Estimated by a model fitted to DFT

With estimated HSE, we obtain for interstitial Cu next to interstitial O in alpha-quartz SiO2 (space group P3221) a binding energy Eb for Fermi level in the middle of the gap (energy cost of separating the pair) of 2.2 eV.

Calculations on a Sr_W-V_S pair in 2H-tungsten(IV) sulfide (space group P6₃/mmc) with ML-HSE yield a binding energy Eb for Sr_W[1-] + V_S[0] → (Sr_W-V_S)[1-] (energy cost of separating the pair) of 1.17 eV.

Calculations on a C_W-Sc_W pair in 2H-tungsten(IV) selenide with ML-predicted HSE yield a binding energy Eb for C_W[0] + Sc_W[0] → (C_W-Sc_W)[0] (energy cost of separating the pair) of 0.98 eV.

Calculations on C on O's site next to Cl on O's site in α-quartz GeO2 (space group P3121) with ML-estimated HSE yield a binding energy Eb for C_O[2-] + Cl_O[1+] → (C_O-Cl_O)[1-] (energy cost of separating the pair) of 2.69 eV.

With ML-predicted HSE, we obtain for In on Be's site next to a vacancy of Be in wurtzite BeO (space group P63mc) a binding energy Eb for Fermi level in the middle of the gap (energy cost of separating the pair) of 1.84 eV.

Calculations on a Ni_Ga-Fᵢ pair in wurtzite gallium mononitride with surrogate HSE yield a binding energy Eb for Ni_Ga[1-] + Fᵢ[1-] → (Ni_Ga-Fᵢ)[2-] (energy cost of separating the pair) of -0.25 eV.

Calculations on a C_La-Hf_La pair in hexagonal lanthanum sesquioxide (space group P3̄m1) with surrogate HSE yield a binding energy Eb for C_La[5-] + Hf_La[0] → (C_La-Hf_La)[5-] (energy cost of separating the pair) of 1.02 eV.

Calculations on a Cl_O-S_O pair in MgO (magnesium monoxide) (space group Fm3̄m) with ML-predicted HSE yield a binding energy Eb for Cl_O[1+] + S_O[2+] → (Cl_O-S_O)[3+] (energy cost of separating the pair) of -0.3 eV.

Calculations on a Sr_Sn-Crᵢ pair in α-tin(II) oxide with ML-predicted HSE yield a binding energy Eb for Fermi level in the middle of the gap (energy cost of separating the pair) of 0.18 eV.

Calculations on a Ca_C-Liᵢ pair in diamond (carbon) with surrogate HSE yield a binding energy Eb for Ca_C[1+] + Liᵢ[1+] → (Ca_C-Liᵢ)[2+] (energy cost of separating the pair) of 1.58 eV.

With ML-HSE, we obtain for a F_O-Ta_Zr pair in HfZrO₄ (hafnium zirconate) (space group Pc) (ordered mixed crystal) a binding energy Eb for F_O[1-] + Ta_Zr[3-] → (F_O-Ta_Zr)[4-] (energy cost of separating the pair) of 0.38 eV.

Calculations on Cr on Si's site next to Ge on Si's site in 4H-SiC (space group P63mc) with ML-HSE yield a binding energy Eb for Cr_Si[1+] + Ge_Si[0] → (Cr_Si-Ge_Si)[1+] (energy cost of separating the pair) of -0.02 eV.

With ML-HSE, we obtain for a Te_P-Naᵢ pair in 3C-gallium monophosphide a binding energy Eb for Te_P[1+] + Naᵢ[1+] + 2 e⁻ → (Te_P-Naᵢ)[0] (energy cost of separating the pair) of -0.19 eV.

Calculations on an As_N-Ga_Al pair in wurtzite aluminium nitride with surrogate HSE yield a binding energy Eb for As_N[2+] + Ga_Al[0] → (As_N-Ga_Al)[2+] (energy cost of separating the pair) of 0.29 eV.

Calculations on Y on In's site next to interstitial O in bixbyite In2O3 (space group Ia-3) with surrogate HSE yield a binding energy Eb for neutral pair from neutral constituents (energy cost of separating the pair) of 0.48 eV.

With surrogate HSE, we obtain for a Nb_Al-S_As pair in zinc-blende aluminium arsenide a binding energy Eb for Nb_Al[1-] + S_As[1+] → (Nb_Al-S_As)[0] (energy cost of separating the pair) of 0.89 eV.

Calculations on an In_Si-Pd_Si pair in elemental silicon-I with surrogate HSE yield a binding energy Eb for Fermi level at the valence band maximum (energy cost of separating the pair) of 1.26 eV.

Calculations on a Be_Al-Naᵢ pair in alpha-aluminum(III) oxide (space group R3̄c) with ML-HSE yield a binding energy Eb for Be_Al[0] + Naᵢ[1+] → (Be_Al-Naᵢ)[1+] (energy cost of separating the pair) of 0.6 eV.

With ML-predicted HSE, we obtain for a Zr_Ti-V_Ti pair in anatase titanium(IV) oxide (space group I4₁/amd) a binding energy Eb for Fermi level at the conduction band minimum (energy cost of separating the pair) of 0.07 eV.

Calculations on a Sn_Cu-Hᵢ pair in cuprite (red copper oxide) with ML-predicted HSE yield a binding energy Eb for neutral pair from neutral constituents (energy cost of separating the pair) of 1.1 eV.

With ML-predicted HSE, we obtain for Na on Si's site next to interstitial K in ZrSiO4 (space group I41/amd) a binding energy Eb for Na_Si[1+] + Kᵢ[1+] → (Na_Si-Kᵢ)[2+] (energy cost of separating the pair) of 0.5 eV.

With ML-predicted HSE, we obtain for a W_Hf-Beᵢ pair in baddeleyite-type hafnium(IV) oxide a binding energy Eb for neutral pair from neutral constituents (energy cost of separating the pair) of 0.47 eV.

With ML-predicted HSE, we obtain for a W_In-Feᵢ pair in zinc-blende indium monophosphide a binding energy Eb for neutral pair from neutral constituents (energy cost of separating the pair) of 0.51 eV.

With ML-predicted HSE, we obtain for Ag on Zn's site next to Ca on In's site in InGaZnO4 (space group P2/m) (an ordered alloy) a binding energy Eb for Ag_Zn[1+] + Ca_In[0] → (Ag_Zn-Ca_In)[1+] (energy cost of separating the pair) of 0.21 eV.